Surrogate-model predictions

According to ML-estimated hybrid DFT (HSE06), a nearest-neighbor As_Zr–La_Zr pair in HfZrO4 (Pc, #7) (chemically ordered alloy) has an Eb (As_Zr• + La_Zr′ → (As_Zr-La_Zr)×, positive if bound) of 0.56 eV.
At the ML-predicted hybrid DFT (HSE06) level, Be on Ga's site next to P on Ga's site in wurtzite GaN (P63mc) shows an Eb (Be_Ga′ + P_Ga•• → (Be_Ga-P_Ga)•, positive if bound) of 1.01 eV.
According to surrogate DFT (r2SCAN), migration of the Cr interstitial in rutile SnO2 (2+ charge state) has a migration barrier of 0.83 eV.
At the surrogate hybrid DFT (HSE06) level, a nearest-neighbor Se_O–Li_i pair in HfO2 (Pca2_1, #29) (remark: shallow levels aren't counted) shows a (1+/1−) charge transition level below the CBM of 0.75 eV.
At the estimated hybrid DFT (HSE06) level, interstitial Co next to interstitial Cu in beta-Ga2O3 (C2/m) (remark: shallow levels aren't counted) shows a (2+/0) charge transition level above the VBM of 3.69 eV.
According to ML-predicted hybrid DFT (HSE06), a nearest-neighbor Li_Zr–H_i pair in monoclinic ZrO2 (P2_1/c, #14) (remark: shallow levels aren't counted) has a (0/2−) charge transition level above the VBM of 1.5 eV.
At the surrogate hybrid DFT (HSE06) level, a nearest-neighbor Mg_Al–Cr_i pair in theta-Al2O3 (C2/m, #12) shows an Eb (Mg_Al′ + Cr_i•• → (Mg_Al-Cr_i)•, positive if bound) of 1.46 eV.
According to ML-estimated hybrid DFT (HSE06), Al on Si's site next to interstitial vanadium (V, which isn't a vacancy) in diamond cubic Si (Fd-3m) (remark: shallow levels aren't counted) has a (2+/1+) charge transition level above the VBM of 0.02 eV.